Properties predicted by machine learning for known or invented materials (not simulated directly):

## Sb14Li5Se81 glass
ML-r2SCAN+rVV10 results
remark: a learned potential made the glass
density: 4.61 g/cm^3